Formula & Functional & Remark & Static dielectric constant \\
\hline
silicon phosphorus oxynitride glass (Si0.79P0.21O0.648N0.972) & ML-r2SCAN & a learned potential made the glass & 6.8 \\
Sn0.86Zn0.07Al0.07Ox glass & ML-r2SCAN & a learned potential made the glass & 14 \\
amorphous Co60Zr22W18 oxide & ML-r2SCAN & a learned potential made the glass & 15 \\
In0.78Ga0.12Sn0.07Bi0.03Ox glass & ML-r2SCAN & a learned potential made the glass & 16 \\
B0.52Si0.29Te0.19 glass & ML-r2SCAN & a learned potential made the glass & 16 \\
Si0.54Te0.25S0.21 glass & ML-r2SCAN & a learned potential made the glass & 10 \\
BNH glass (atomic ratio B:N:H = 57:28:15, 1.821 g/cc) & ML-r2SCAN & a learned potential made the glass & 6.4 \\
amorphous B78C22 at 2.778 g/cm³ & ML-r2SCAN & a learned potential made the glass & 17 \\